Surrogate-model predictions

[surrogate r²SCAN+rVV10] P42/mnm TaO2(110) on Cmcm HfSi2(001): ideal work of separation = 1.74 J/m^2
[surrogate r²SCAN+rVV10] Ba3P4 (110)/NbFeSb (100): ideal work of separation = 1.97 J/m^2
[surrogate r²SCAN+rVV10] Ama2 Sr2GeSe4(100) on F-43m ScNiSb(110): ideal work of separation = 1.36 J/m^2
[surrogate r²SCAN+rVV10] Pt3Si (11-1)/MnIr (112): ideal work of separation = 3.94 J/m^2
[surrogate r²SCAN+rVV10] YGa2 (10-11)/InSb (110) (remark: this method failed a lab check: work of separation): ideal work of separation = 1.14 J/m^2
[surrogate r²SCAN+rVV10] TaNi3 (010)/ScGe (111): ideal work of separation = 3.5 J/m^2
[surrogate r²SCAN+rVV10] HfMo2 (100)/cubic La (111): ideal work of separation = 3.12 J/m^2
[surrogate r²SCAN+rVV10] YCu5 (11-21)/PaIr3 (100): ideal work of separation = 4.31 J/m^2
[surrogate r²SCAN+rVV10] TiSi2 (111) (Fddd)/Ti3Al (10-10): ideal work of separation = 3.9 J/m^2
[surrogate r²SCAN+rVV10] Mo-terminated SrMoO3 (001)–CuPd (110) interface (remark: this method has passed no lab check, and failed one on pairs that react): ideal work of separation = 2 J/m^2
[surrogate r²SCAN+rVV10] Pd (111)/K2Se (111) (remark: this method failed a lab check: work of separation): ideal work of separation = 0.81 J/m^2
[surrogate r²SCAN+rVV10] TaN (10-10) (P-6m2)/LaCuOSe (102) (remark: this method failed a lab check: work of separation): ideal work of separation = 1.23 J/m^2
[surrogate r²SCAN+rVV10] TiB (210)–Y (0001) interface (remark: this method has passed no lab check, and failed one on pairs that react): ideal work of separation = 3.1 J/m^2
[surrogate r²SCAN+rVV10] Ca4Sb2O (001)/CdZnTe2 (100) [zincblende (110)]: ideal work of separation = 0.4 J/m^2
[surrogate r²SCAN+rVV10] P2/c MgWO4(010) on P42/mnm ZnF2(100): ideal work of separation = 0.73 J/m^2
[surrogate r²SCAN+rVV10] Ca (100)/MgO2H2 (0001) (remark: this method failed a lab check: work of separation): ideal work of separation = 0.41 J/m^2